Surrogate-model predictions

Calculations on the Cu-H pair (Cu_Ga–Hᵢ) in beta-Ga₂O₃ [C2/m] with ML-predicted hybrid DFT (HSE06) (remark: shallow levels aren't counted) yield a transition level above valence band (0/-1) of 2.36 eV. With estimated hybrid DFT (HSE06), we obtain for the As-F pair (As_O–F_O) in baddeleyite-type HfO₂ (remark: shallow levels aren't counted) a transition level above valence band (0/-2) of 5.46 eV. With ML-estimated hybrid DFT (HSE06), we obtain for the O-Cr pair (O_N–Crᵢ) in wurtzite AlN (remark: shallow levels aren't counted) a transition level above valence band (+2/+1) of 2.84 eV. With ML-hybrid DFT (HSE06), we obtain for the K-Si pair (K_Al–Si_Al) in alpha-Al₂O₃ [R3̄c] (remark: shallow levels aren't counted) a transition level above valence band (+2/+1) of 0.43 eV. Calculations on the Co-O pair (Coᵢ–Oᵢ) in 4H-SiC with estimated hybrid DFT (HSE06) (remark: shallow levels aren't counted) yield a transition level above valence band (+1/-1) of 2.17 eV. Calculations on the Be-Si pair (Be_Si–Siᵢ) in α-quartz SiO₂ [P3₂21] with ML-hybrid DFT (HSE06) (remark: shallow levels aren't counted) yield a transition level above valence band (0/-1) of 5.77 eV.